Formula, Space group, Functional, Result
Pt₂RuY₃, "P4/mmm, tetragonal", ML-r2SCAN, absorptive part of the interband relative permittivity at 1.25 eV 25.8
PtAg₄, "I4/mmm, tetragonal", ML-r2SCAN, imaginary part of the dielectric function at 633 nm 9.9